These calculated values have been blurred a little, so none is exact.

For In migration by the vacancy mechanism in Nb (Im-3m, bcc, on Nb's site, paired with a vacancy of Nb), the binding energy between a solute atom and a vacancy (positive if favourable) expected from approximate r²SCAN is 0.38 eV.
In this work, the (2+/+) CTL above the VBM for a nearest-neighbor Li$_{\mathrm{Ga}}$–Sn$_{\mathrm{Ga}}$ pair in monoclinic Ga$_2$O$_3$ at the approximate HSE level is about 0.80 eV.
The value we adopt for the approximate r²SCAN conduction band step from In$_{0.5}$Ga$_{0.5}$P to In$_{0.5}$Al$_{0.5}$P of the interface of In$_{0.5}$Al$_{0.5}$P grown on (001) In$_{0.5}$Ga$_{0.5}$P is about 0.28 eV.
In the approximate r²SCAN description of a nearest-neighbor Al$_{\mathrm{Ga}}$–N$_{\mathrm{O}}$ pair in monoclinic InGaZnO$_4$ (P2/m, an ordered alloy), the complex binding energy for Al$_{\mathrm{Ga}}^{×}$ + N$_{\mathrm{O}}^{×}$ -> (Al$_{\mathrm{Ga}}$–N$_{\mathrm{O}}$)$^{×}$ (positive means attraction) is -0.53 eV.
Using approximate r²SCAN, we find that the three-dimensional migration energy for migration of the phosphorus interstitial in rhombohedral LaAlO$_3$ (charge state -1) (remark: r2SCAN's barrier changed by -0.32 eV from the smaller supercell to the larger, so it may not be converged in the cell's size) is 1.06 eV.
For a nearest-neighbor Mg$_{\mathrm{In}}$–Vac$_{\mathrm{O}}$ pair in bixbyite In$_2$O$_3$, the complex binding energy for Fermi energy at mid-gap (positive means attraction) expected from approximate HSE is 1.05 eV.
With approximate HSE, the metastable (0/-) CTL above the VBM for Al on Zr's site next to La on Hf's site in HfZrO4 (Pc, an ordered alloy) (remark: the host may rearrange around Al_Zr–La_Hf(0)) is about 1.99 eV.
Checked the approximate HSE complex binding energy for neutral defects (positive means attraction) for interstitial H next to interstitial H in zinc-blende InP (F-43m) and got 1.9 eV.
Estimated work of separation without relaxation for monolayer InSe on In(101) (approximate r²SCAN+rVV10): about 0.59 J/m2.
Note on Cu Σ5(310) GB + S_i (site 1) + O_Cu (loose site): segregation energy per point defect with approximate r²SCAN (Ansatz, on a learned potential's structure, mesh ang: 32) is about -1.07 eV.
Density functional theory with approximate HSE puts the energy of partitioning from GaAs into Al$_{0.5}$Ga$_{0.5}$As for Al$_{0.5}$Ga$_{0.5}$As on GaAs(001) with Cu incorporated interstitially at the interface (1.56×10¹⁴ per cm²) at -0.22 eV.
Result for Co migration by the vacancy mechanism in Ag (Fm-3m, fcc, on Ag's site, paired with a vacancy of Ag), approximate r²SCAN level, activation energy of diffusion: about 0.85 eV.
Based on approximate r²SCAN, the segregation energy from bulk GaAs for Cd in place of Al or Ga at the interface of Al0.25Ga0.75As on GaAs(001) (0.78×10¹⁴ per cm²) is estimated at 0.0 eV.
As for Fe deposited on Ge(110), the Schottky barrier to the conduction band with approximate r²SCAN with HSE06 band edges comes out at 0.26 eV.
Property: complex binding energy for neutral defects (positive means attraction); system: a nearest-neighbor Ga$_{\mathrm{Si}}$–O$_{\mathrm{i}}$ pair in zinc-blende Si$_{0.5}$Ge$_{0.5}$ (an ordered alloy); approximate HSE value: 0.2 eV.
As for a nearest-neighbor C$_{\mathrm{Si}}$–P$_{\mathrm{Si}}$ pair in beta-Si$_3$N$_4$, the (0/-) CTL above the VBM with approximate r²SCAN comes out at 3.00 eV.
With approximate r²SCAN, the (2+/+) CTL above the VBM for F on O's site next to La on Hf's site in HfZrO4 (Pc, an ordered alloy) (remark: the host may rearrange around F_O–La_Hf(+2)) is about -0.3 eV.
The approximate r²SCAN+rVV10 interfacial work of separation for a cubic CoSi(100)/tetragonal TaMoN(001) stack is 2.75 J/m2.
